{"formula": "YSiAlON glass (16.3 at.% Y, 15.8 at.% Si, 13.1 at.% Al, 13.2 at.% O and 41.7 at.% N)", "xc": "ML-r²SCAN+rVV10", "remark": "a learned potential made the glass", "elastic modulus (E) [GPa]": 161}
{"formula": "HfLuON glass (34.8 at.% Hf, 4.3 at.% Lu, 30.4 at.% O and 30.4 at.% N)", "xc": "ML-r²SCAN+rVV10", "remark": "a learned potential made the glass", "elastic modulus (E) [GPa]": 161}
{"formula": "La-H glass (47 at.% H, balance La, 1.688 g/cc)", "xc": "ML-r²SCAN+rVV10", "remark": "a learned potential made the glass", "elastic modulus (E) [GPa]": 36.0}
{"formula": "amorphous Ga24Si11Se65", "xc": "ML-r²SCAN+rVV10", "remark": "a learned potential made the glass", "elastic modulus (E) [GPa]": 23.9}
{"formula": "La-B-Y-O glass (cation ratio La:B:Y = 85:9:6)", "xc": "ML-r²SCAN+rVV10", "remark": "a learned potential made the glass", "elastic modulus (E) [GPa]": 78}
{"formula": "S-As-Se glass (22 at.% As and 4 at.% Se, balance S)", "xc": "ML-r²SCAN+rVV10", "remark": "a learned potential made the glass", "elastic modulus (E) [GPa]": 11.5}
{"formula": "Te-Ta-As glass (25 at.% Ta and 22 at.% As, balance Te)", "xc": "ML-r²SCAN+rVV10", "remark": "a learned potential made the glass", "elastic modulus (E) [GPa]": 31.3}
{"formula": "Te-Se-Si-As glass (32 at.% Se, 24 at.% Si and 3 at.% As, balance Te)", "xc": "ML-r²SCAN+rVV10", "remark": "a learned potential made the glass", "elastic modulus (E) [GPa]": 13.8}
{"formula": "silicon gallium zinc tungsten oxide glass (Ga/(Si+Ga+Zn+W) = 0.27, Zn/(Si+Ga+Zn+W) = 0.16, W/(Si+Ga+Zn+W) = 0.09)", "xc": "ML-r²SCAN+rVV10", "remark": "a learned potential made the glass", "elastic modulus (E) [GPa]": 62}
{"formula": "silicon tantalum oxide glass (Ta/(Si+Ta) = 0.47)", "xc": "ML-r²SCAN+rVV10", "remark": "a learned potential made the glass", "elastic modulus (E) [GPa]": 73}
{"formula": "amorphous Sb16As10Se74", "xc": "ML-r²SCAN+rVV10", "remark": "a learned potential made the glass", "elastic modulus (E) [GPa]": 15.9}
{"formula": "non-crystalline Pd-B-Fe (24 at.% B and 16 at.% Fe, balance Pd)", "xc": "ML-r²SCAN", "remark": "a learned potential made the glass; the modulus is about 15% above a fully relaxed glass's", "elastic modulus (E) [GPa]": 99}
{"formula": "silicon tungsten boron titanium oxide glass (W/(Si+W+B+Ti) = 0.24, B/(Si+W+B+Ti) = 0.22, Ti/(Si+W+B+Ti) = 0.16)", "xc": "ML-r²SCAN+rVV10", "remark": "a learned potential made the glass", "elastic modulus (E) [GPa]": 44.4}
{"formula": "amorphous As92Zr8 oxide", "xc": "ML-r²SCAN+rVV10", "remark": "a learned potential made the glass", "elastic modulus (E) [GPa]": 47.1}
{"formula": "hafnium tantalum aluminum oxide glass (Ta/(Hf+Ta+Al) = 0.21, Al/(Hf+Ta+Al) = 0.08)", "xc": "ML-r²SCAN+rVV10", "remark": "a learned potential made the glass", "elastic modulus (E) [GPa]": 140}
{"formula": "barium zirconium oxide glass (Zr/(Ba+Zr) = 0.39)", "xc": "ML-r²SCAN+rVV10", "remark": "a learned potential made the glass", "elastic modulus (E) [GPa]": 56}
{"formula": "LaScON glass (21.3 at.% La, 21.3 at.% Sc, 44.8 at.% O and 12.6 at.% N)", "xc": "ML-r²SCAN+rVV10", "remark": "a learned potential made the glass", "elastic modulus (E) [GPa]": 98}
{"formula": "C-Y-N glass (25 at.% Y and 23 at.% N, balance C, 2.477 g/cc)", "xc": "ML-r²SCAN+rVV10", "remark": "a learned potential made the glass", "elastic modulus (E) [GPa]": 171}
{"formula": "Se-Ge-Sb glass (29 at.% Ge and 19 at.% Sb, balance Se)", "xc": "ML-r²SCAN+rVV10", "remark": "a learned potential made the glass", "elastic modulus (E) [GPa]": 24.2}
{"formula": "titanium zirconium aluminum silicon oxide glass (Zr/(Ti+Zr+Al+Si) = 0.32, Al/(Ti+Zr+Al+Si) = 0.23, Si/(Ti+Zr+Al+Si) = 0.12)", "xc": "ML-r²SCAN+rVV10", "remark": "a learned potential made the glass", "elastic modulus (E) [GPa]": 124}
{"formula": "non-crystalline Mo3W", "xc": "ML-r²SCAN", "remark": "a learned potential made the glass; the modulus is about 15% above a fully relaxed glass's", "elastic modulus (E) [GPa]": 185}
{"formula": "amorphous B53Si39Al8 oxynitride with 23% N", "xc": "ML-r²SCAN+rVV10", "remark": "a learned potential made the glass", "elastic modulus (E) [GPa]": 66}
{"formula": "silicon calcium lanthanum oxide glass (Ca/(Si+Ca+La) = 0.35, La/(Si+Ca+La) = 0.08)", "xc": "ML-r²SCAN+rVV10", "remark": "a learned potential made the glass", "elastic modulus (E) [GPa]": 72}
{"formula": "S-Ge-Sc glass (22 at.% Ge and 12 at.% Sc, balance S)", "xc": "ML-r²SCAN+rVV10", "remark": "a learned potential made the glass", "elastic modulus (E) [GPa]": 21.9}
{"formula": "amorphous W44Al24Ge18Ni14 oxynitride with 50% N", "xc": "ML-r²SCAN+rVV10", "remark": "a learned potential made the glass", "elastic modulus (E) [GPa]": 118}
{"formula": "silicon boron germanium aluminum oxide glass (B/(Si+B+Ge+Al) = 0.25, Ge/(Si+B+Ge+Al) = 0.19, Al/(Si+B+Ge+Al) = 0.07)", "xc": "ML-r²SCAN+rVV10", "remark": "a learned potential made the glass", "elastic modulus (E) [GPa]": 50.2}
{"formula": "titanium aluminum silicon oxide glass (Al/(Ti+Al+Si) = 0.34, Si/(Ti+Al+Si) = 0.25)", "xc": "ML-r²SCAN+rVV10", "remark": "a learned potential made the glass", "elastic modulus (E) [GPa]": 107}
{"formula": "non-crystalline Ca-Zr-Lu (33 at.% Zr and 8 at.% Lu, balance Ca)", "xc": "ML-r²SCAN", "remark": "a learned potential made the glass; the modulus is about 15% above a fully relaxed glass's", "elastic modulus (E) [GPa]": 24.5}
{"formula": "tantalum zirconium potassium oxide glass (Zr/(Ta+Zr+K) = 0.36, K/(Ta+Zr+K) = 0.27)", "xc": "ML-r²SCAN+rVV10", "remark": "a learned potential made the glass", "elastic modulus (E) [GPa]": 75}
{"formula": "amorphous Fe78Ta16Si6", "xc": "ML-r²SCAN", "remark": "a learned potential made the glass; the modulus is about 15% above a fully relaxed glass's", "elastic modulus (E) [GPa]": 152}
{"formula": "Ni-Zr-N-Mo glass (9 at.% Zr, 7 at.% N and 7 at.% Mo, balance Ni)", "xc": "ML-r²SCAN", "remark": "a learned potential made the glass; the modulus is about 15% above a fully relaxed glass's", "elastic modulus (E) [GPa]": 126}
{"formula": "amorphous Zn41Se50Si9", "xc": "ML-r²SCAN+rVV10", "remark": "a learned potential made the glass", "elastic modulus (E) [GPa]": 38.0}